Estimates for ideal, clean interfaces

surrogate r2SCAN+rVV10 run on LuPd(110) deposited on ZrGeTe4(010) (remark: this method failed a lab check: work of separation) finished: interfacial work of separation = 1.27 J m⁻²
surrogate r2SCAN+rVV10 run on VN(100) deposited on Pt(100) finished: interfacial work of separation = 3.28 J m⁻²
surrogate r2SCAN+rVV10 run on Pnma MoGe2(101) on P63mc CdSe(10-10) (remark: this method failed a lab check: work of separation) finished: interfacial work of separation = 1.06 J m⁻²
surrogate r2SCAN+rVV10 run on Pnma Ir2Si(001) on P63/mmc Ho(0001) finished: interfacial work of separation = 4.5 J m⁻²